Machine-learning estimates, not calculations

According to surrogate r²SCAN+rVV10, cubic CoSi2 (111) on top of cubic PbSe (111) (remark: this method failed a lab check: work of separation) has a separation work of 0.8 J m-2.
At the surrogate r²SCAN+rVV10 level, Cmc21 Ca3Ti2O7(100) on Pnma CaTiO3(010) shows a separation work of 3 J m-2.
At the surrogate r²SCAN+rVV10 level, cubic PdCu3 (100) on top of cubic ZnS (100) (remark: this method failed a lab check: work of separation) shows a separation work of 1.6 J m-2.
According to surrogate r²SCAN+rVV10, fergusonite GdNbO4 (010) on top of monoclinic PbTi3O7 (100) has a separation work of 0.4 J m-2.
At the surrogate r²SCAN+rVV10 level, B27-TiB (001) on top of tetragonal AgIn5Se8 (001) (remark: this method failed a lab check: work of separation) shows a separation work of 2.5 J m-2.
According to surrogate r²SCAN+rVV10, orthorhombic YF3 (010) on top of monoclinic SrAl4O7 (001) has a separation work of 1.6 J m-2.
At the surrogate r²SCAN+rVV10 level, B2 HoRh (100) on top of tetragonal NbAs (103) shows a separation work of 3.3 J m-2.
According to surrogate r²SCAN+rVV10, cubic LaSe (100) on top of cubic Ta3Al2C (100) has a separation work of 1.9 J m-2.
According to surrogate r²SCAN+rVV10, β-W (110) on top of bcc Na (100) has a separation work of 1.3 J m-2.
At the surrogate r²SCAN+rVV10 level, cubic TiIr3 (111) on top of cubic Ca (100) shows a separation work of 2.6 J m-2.
At the surrogate r²SCAN+rVV10 level, L12 Ni3Si (100) on top of D022 NbGa3 (001) shows a separation work of 4.4 J m-2.
At the surrogate r²SCAN+rVV10 level, monoclinic ZrTe3 (001) on top of cubic TiIr3 (100) shows a separation work of 2.3 J m-2.